Approximate values: calculated results with some random noise added.

The approximate r²SCAN (Ansatz, on a learned potential's structure, mesh ang: 24) segregation energy per defect for the Si-doped Ir Σ11(113) grain boundary (substitution at the loose site) is about -0.35 eV.
We consider Zn in place of Ge or Si at the interface of Ge on Si(001) (1.69×10¹⁴ per cm²), for which the approximate DFT-r2SCAN partition energy ΔE<sub>part</sub> (in Ge relative to in Si) is about -0.96 eV.
The approximate r²SCAN+rVV10 result for the unrelaxed W<sub>sep</sub> of 1L-Bi<sub>2</sub>Te<sub>3</sub> in contact with Ag(111) is 0.82 J/m2.
Approximate r²SCAN+rVV10 with HSE06 band edges puts the electron injection barrier for 1L-MoS<sub>2</sub> in contact with In(101) (remark: this method failed a lab check: a barrier's change between two contacts, against spectra) at 0.19 eV.
The predicted conduction band offset E<sub>c</sub>(InAs<sub>0.9375</sub>Sb<sub>0.0625</sub>) − E<sub>c</sub>(GaAs<sub>0.1875</sub>Sb<sub>0.8125</sub>) for the interface of GaSb<sub>0.8125</sub>As<sub>0.1875</sub> with InSb<sub>0.0625</sub>As<sub>0.9375</sub> (substrate: InAs(001)), using approximate HSE06 with spin–orbit coupling, is about -0.7 eV.
